These calculated values have been blurred a little, so none is exact

{"compound": "monoclinic zirconia", "system": "oxygen vacancy next to a lanthanum-on-zirconium substitution", "method": "approximate HSE06", "binding energy (positive if they attract) (La_Zr(0) + v_O(+2) → La_Zr–v_O(+2)) [eV]": 0.77}
{"compound": "monoclinic hafnium oxide", "space_group": "#14", "system": "sulfur-on-oxygen substitution next to an aluminum-on-hafnium substitution", "method": "approximate HSE06", "remark": "Al_Hf–S_O(+7) has rearranged away from the named sites; the host may rearrange around Al_Hf–S_O(+7); Al_Hf–S_O(+7) may not be converged; the host may rearrange around Al_Hf(+1); the host may rearrange around S_O(+6); S_O(+6) may not be converged; a level of Al_Hf–S_O may be missing", "binding energy (positive if they attract) (Al_Hf(+1) + S_O(+6) → Al_Hf–S_O(+7)) [eV]": 3.57}
{"compound": "bixbyite indium oxide", "system": "indium vacancy next to a hafnium-on-indium substitution", "method": "approximate HSE06", "binding energy (positive if they attract) (between neutral defects) [eV]": 1.12}
{"compound": "alpha-quartz silica", "space_group": "#154", "system": "oxygen vacancy next to a phosphorus-on-silicon substitution", "method": "approximate HSE06", "remark": "P_Si–v_O(+3) may not be converged", "binding energy (positive if they attract) (Fermi level at the valence band's top) [eV]": -2.37}
{"compound": "wurtzite ZnO", "space_group": "P63mc", "system": "Cu on Zn's site next to a vacancy of Zn", "method": "approximate HSE06", "binding energy (positive if they attract) (Cu_Zn(0) + v_Zn(+1) → Cu_Zn–v_Zn(+1)) [eV]": 0.41}
{"compound": "β-gallium oxide", "space_group": "#12", "system": "zinc-on-gallium substitution next to a calcium-on-gallium substitution", "method": "approximate HSE06", "binding energy (positive if they attract) (between neutral defects) [eV]": 0.57}
{"compound": "wurtzite gallium nitride", "space_group": "#186", "system": "indium-on-gallium substitution next to a calcium-on-gallium substitution", "method": "approximate HSE06", "binding energy (positive if they attract) (Ca_Ga(+1) + In_Ga(0) → Ca_Ga–In_Ga(+1)) [eV]": -0.46}
{"compound": "2H-molybdenum disulfide", "system": "sulfur vacancy next to a fluorine-on-sulfur substitution", "method": "approximate HSE06", "binding energy (positive if they attract) (F_S(0) + v_S(0) → F_S–v_S(0)) [eV]": 0.15}
{"compound": "2H-WS2", "space_group": "P63/mmc", "system": "interstitial H next to interstitial H", "method": "approximate HSE06", "binding energy (positive if they attract) (between neutral defects) [eV]": 2.93}
{"compound": "tetragonal tin monoxide", "system": "sodium-on-tin substitution next to a nitrogen-on-oxygen substitution", "method": "approximate HSE06", "binding energy (positive if they attract) (N_O(-1) + Na_Sn(-1) → N_O–Na_Sn(-2)) [eV]": -0.93}
{"compound": "zincblende gallium arsenide", "system": "arsenic vacancy next to a tin-on-gallium substitution", "method": "approximate HSE06", "remark": "Sn_Ga–v_As can rearrange into a lower defect; v_As can rearrange into a lower defect", "binding energy (positive if they attract) (Fermi level at mid-gap) [eV]": 0.96}
{"compound": "cubic boron arsenide", "system": "silicon-on-boron substitution next to an arsenic-on-boron antisite defect", "method": "approximate HSE06", "binding energy (positive if they attract) (As_B(+1) + Si_B(+1) → As_B–Si_B(+2)) [eV]": -0.29}
{"compound": "2H-WSe2", "space_group": "P63/mmc", "system": "Re on W's site next to a vacancy of W", "method": "approximate HSE06", "remark": "the donor level of Re_W is probably too deep", "binding energy (positive if they attract) (Re_W(0) + v_W(-2) → Re_W–v_W(-2)) [eV]": 0.94}
{"compound": "4H-silicon carbide", "system": "oxygen-on-carbon substitution next to a gallium-on-silicon substitution", "method": "approximate HSE06", "binding energy (positive if they attract) (Ga_Si(-1) + O_C(0) → Ga_Si–O_C(-1)) [eV]": 0.42}
{"compound": "wurtzite BeO", "space_group": "P63mc", "system": "Li on Be's site next to a vacancy of O", "method": "approximate HSE06", "remark": "some electrons of Li_Be–v_O(-4) may be the host's own; Li_Be–v_O(-4) has rearranged away from the named sites; Li_Be–v_O(-4) may not be converged; v_O(-3) has rearranged away from the named sites", "binding energy (positive if they attract) (Li_Be(-1) + v_O(-3) → Li_Be–v_O(-4)) [eV]": -1.1}
{"compound": "diamond cubic silicon", "system": "substitutional antimony dopant next to a substitutional nitrogen dopant", "method": "approximate HSE06", "binding energy (positive if they attract) (between neutral defects) [eV]": 1.4}